Estimated by a model fitted to DFT

Q: What does estimated r2SCAN+rVV10 give for Fm-3m Pd (111) covered by P-3m1 Ta2C (0001)?
A: The work of separation is 5.67 J/m².

Task: estimate the estimated r2SCAN+rVV10 result for P4_2/mnm CoGa3 (111) covered by P6_3/mmc Hf3Al3C5 (0001).
Answer: work of separation 2.51 J/m²